The following values are all machine-learning estimates of the named functional's results, rather than calculations or measurements. Some random noise has been added.

We report the ML-estimated HSE06 association energy (neutral pair from neutral constituents, > 0 is attractive) for the $\mathrm{Br_{Ge}}$-$\mathrm{Pd_{Ge}}$ associate in α-germanium as about 1.66 eV.
We report the ML-estimated HSE06 attachment energy (one extra neutral interstitial joining a neutral cluster, positive if bound) for the Sb4V complex in diamond cubic Si (Fd-3m) with an extra Ag atom between lattice sites attached as about 2.1 eV.
The ML-estimated HSE06 complex binding energy for neutral defects (energy released on pairing) for Na_{Ge}-N_{i} in Ge (germanium) is 2.3 eV.
For Al on Ge's site next to interstitial N in zinc-blende SiGe (F-43m, an ordered alloy), the binding energy E_b for neutral defects (energy cost of separating the pair) expected from ML-estimated HSE06 is about 1.75 eV.
If ML-estimated HSE06 is used for the Co_i defect bound to a single S4V defect in diamond cubic Si (Fd-3m) (remark: all defects neutral), the resulting interstitial-to-cluster binding energy is 0.96 eV.
For reference, the ML-estimated HSE06 binding energy (positive = bound) for neutral defects for the Vac_Ge-Nb_i complex in diamond-cubic germanium (No. 227) is about 2.7 eV.
The ML-estimated HSE06 binding energy (positive if they attract) (between neutral defects) for sodium in an interstitial position complexed with niobium in an interstitial position in zinc blende Si₀.₅Ge₀.₅ (ordered alloy) is 0.90 eV.
Here the binding energy of the complex (neutral pair from neutral constituents, isolated defects minus complex) for La on Ge's site next to interstitial Ta in zinc-blende SiGe (F-43m, an ordered alloy) is given by ML-estimated HSE06 as 2.1 eV.
The table lists the ML-estimated HSE06 pairing energy for neutral pair from neutral constituents (positive = bound) for the sodium-fluorine pair (Na_{Si}–F_{i}) in zincblende Si0.5Ge0.5 (ordered mixed crystal) as about 1.64 eV.
What does ML-estimated HSE06 give for the capture energy (drop in energy on adding one neutral interstitial to the neutral cluster) of Pt at an interstitial site added to a vacancy whose nearest neighbours include two Be in diamond cubic Si (Fd-3m)? 4.13 eV.
In the ML-estimated HSE06 description of a defect pair of oxygen substituting for silicon and interstitial palladium (O_{Si}–Pd_{i}) in zinc-blende Si0.5Ge0.5 (ordered alloy), the pair binding energy for neutral defects (positive means attraction) is 1.41 eV.
For the manganese-iron pair (Mn$_{i}$–Fe$_{i}$) in Si, ML-estimated HSE06 gives the pairing energy (positive if bound) for neutral defects as 0.9 eV.
For the binding energy E_b (neutral pair from neutral constituents, positive = bound) of the scandium–aluminum complex (Sc_i–Al_Si) in zinc-blende Si0.5Ge0.5 (alloy in an ordered configuration), ML-estimated HSE06 yields about 1.5 eV.
We report the ML-estimated HSE06 binding energy (positive if they attract) (between neutral defects) for Sn on Ge's site next to Ta on Ge's site in diamond-cubic Ge (Fd-3m) as about 0.2 eV.
This section concerns the O_{Ge}-S_{Si} associate in zincblende SiGe (F4̄3m, no. 216, atomically ordered alloy), whose binding energy (positive if they attract) (between neutral defects) in ML-estimated HSE06 is 2.4 eV.
This section concerns H on Ge's site next to Re on Si's site in zinc-blende SiGe (F-43m, an ordered alloy), whose binding energy of the complex (neutral pair from neutral constituents, isolated defects minus complex) in ML-estimated HSE06 is 2.23 eV.
For the interstitial trapping energy (energy before capture minus energy after, neutral charge states throughout) for an interstitial F atom held at a vacancy with two S on neighbouring lattice sites in diamond cubic Si (Fd-3m), the ML-estimated HSE06 value is 2.9 eV.
